Estimates for ideal, clean interfaces

| Formula | Theory | Remark | Work of separation [J/m²] |
|---|---|---|---|
| cubic CoSi₂(111) on trigonal SrMg₂N₂(0001) | estimated r²SCAN+rVV10 | this method failed a lab check: work of separation | 2.25 |
| tetragonal Mo₅Si₃(110) on B1 KI(110) | estimated r²SCAN+rVV10 | this method failed a lab check: work of separation | 0.67 |
| Hf(0001)/Ti-terminated Ti₂GaC(0001) | estimated r²SCAN+rVV10 | this method has passed no lab check, and failed one on pairs that react | 4.2 |
| Sr(111) on ZrO2(110) (polar orthorhombic hafnia structure) | estimated r²SCAN+rVV10 | this method failed a lab check: a work of adhesion's change between two substrates | 1.35 |
| tetragonal Ca₄As₂O(101) on tetragonal K₂PdCl₄(100) | estimated r²SCAN+rVV10 | - | 0.72 |
| trigonal Sb₂Te(0001) on bct In(101) | estimated r²SCAN+rVV10 | - | 0.52 |
| CsCl-type HoRh(110) on tetragonal Hf₃Te₂(001) | estimated r²SCAN+rVV10 | - | 1.13 |
| Pm-3m CuAu3(100) on R-3m SmSI(0001) | estimated r²SCAN+rVV10 | this method failed a lab check: work of separation | 0.49 |
| Fm-3m Rh(111) on P4/mmm MnIr(101) | estimated r²SCAN+rVV10 | - | 5.22 |
| hexagonal CaIn₂P₂(101̄2) on tetragonal LaCuOS(101) | estimated r²SCAN+rVV10 | - | 1.53 |
| Pb(001) on Al2O3(11−20) (corundum structure) | estimated r²SCAN+rVV10 | this method failed a lab check: a work of adhesion's change between two substrates | 0.47 |
| P63/mmc MnAs(10-11) on Pm-3n Nb3Ge(111) | estimated r²SCAN+rVV10 | - | 3 |